ML estimates (not simulated directly):

Sc(0001)/RhSi(110) stack / ML-r²SCAN+rVV10 (remark: this method failed a lab check) / interface separation energy 3.78 J/m^2
Au2Ga on GaAs(110) / ML-r2SCAN / interface energy E_int 0.56 J/m^2